Surrogate-model predictions

- monoclinic HfO2 (P21/c), first-neighbour pair formed by an extra F atom between lattice sites and Fe occupying one Hf site: ML-HSE06 binding energy (positive if they attract) (Fe_Hf(+1) + F_i(0) → Fe_Hf–F_i(+1)) 0.45 eV